Surrogate-model predictions

When a complex of Si-site Sn and Si-site Sn in alpha-quartz silica [P3221] is calculated with surrogate HSE (remark: shallow levels aren't counted), the (+1/0) level's depth below the conduction band minimum is 7.72 eV.
We ran surrogate HSE on Fe on Ce's site next to Li on Ce's site in ceria (CeO2) [Fm-3m] (remark: shallow levels aren't counted) and found that its (0/-1) level's depth below the conduction band minimum is 2.42 eV.
When a complex of C-site La and an O interstitial in 4H-silicon carbide is calculated with surrogate HSE (remark: shallow levels aren't counted), the (+3/+2) level's depth below the conduction band minimum is 2.63 eV.
When Si on La's site next to interstitial H in hexagonal La2O3 [P-3m1] is calculated with ML-estimated HSE (remark: shallow levels aren't counted), the (0/-2) level's depth below the conduction band minimum is 0.4 eV.
We ran surrogate HSE on a complex of Si-site Mg and Si-site Sr in β-silicon nitride (remark: shallow levels aren't counted) and found that its (0/-1) level's depth below the conduction band minimum is 4.55 eV.
We ran surrogate HSE on a complex of N-site P and N-site Si in wurtzite gallium nitride [P63mc] (remark: shallow levels aren't counted) and found that its (+1/0) level's depth below the conduction band minimum is 1.64 eV.
We ran estimated HSE on a vacancy of Al next to interstitial Cu in zinc-blende AlAs [F-43m] (remark: shallow levels aren't counted) and found that its (-1/-2) level's depth below the conduction band minimum is 1.16 eV.
We ran ML-HSE on a complex of Hf-site Y and an O interstitial in monoclinic hafnium oxide [P21/c] (remark: shallow levels aren't counted) and found that its (+2/+1) level's depth below the conduction band minimum is 5.45 eV.